Machine-learning estimates, not calculations

{"compound": "Be (0001) deposited on baddeleyite-type HfO2 (001)", "method": "ML-estimated r²SCAN+rVV10", "remark": "this method failed a lab check: a work of adhesion's change between two substrates", "interfacial work of separation [J m-2]": 1.31}
{"compound": "P63/mmc Nb2AlC(10-10) on Pm-3m YbPd(110)", "method": "ML-estimated r²SCAN+rVV10", "interfacial work of separation [J m-2]": 1.91}